Rough figures, taken from calculations and perturbed at random

Q: What does approximate DFT-HSE06 give for the complex formed by a Hf atom occupying a La lattice site and a N atom occupying an O lattice site (Hf_La–N_O) in hexagonal La2O3 (No. 164)?
A: The transition level (0/3+) below Ec is 3.25 eV.